Estimates from a network trained on simulations for possibly hypothetical materials:

| formula | space group | method | result |
|---|---|---|---|
| Cr5 W7 | C2/m | ML-r2SCAN | reflectance at a wavelength of 650 nm 58.8 % |
| Au2 Ge3 Ni2 | I4/mmm | ML-r2SCAN | energy of the lowest non-ferromagnetic order relative to the ferromagnetic state -3 meV per magnetic atom |
| Mg3Zn2CdF12 | P-1 | ML-r2SCAN+U | ratio of bulk modulus to shear modulus 2.35 |
| C12H22O2 | P21 | ML-r2SCAN+rVV10 | D_calc 1.31 g/cm³ |
| Al4 Ba2 Ga3 Mg1 | P-4m2 | ML-r2SCAN | elastic anisotropy (universal index) 0.155 |
| Sc1 Ti1 Zr1 | P-3m1 | ML-r2SCAN | resistivity–mean free path product along the worst axis 33.1 ×10⁻¹⁶ Ω m² |
| Mg2 Zn1 Zr3 | Pmc21 | ML-r2SCAN | Im ε_inter at ħω = 0.75 eV 52 |
| Br3 Cu1 Rb1 | I4/mmm | ML-r2SCAN+rVV10 | cohesive energy (E_coh) 2.91 eV/atom |
| Ru1 Sr3 Te1 | Cmcm | ML-r2SCAN+rVV10 | total density of states (TDOS) at EF 0.382 per eV per atom |
| As1 Cu3 O4 | P-3m1 | ML-r2SCAN | bulk modulus 64 GPa |
| CaHf3O | Cmcm | ML-r2SCAN | unscreened Drude plasma energy 2.73 eV |
| LaSnCa2 | P6/mmm | ML-r2SCAN+rVV10 | maximum phonon frequency 194 cm^-1 |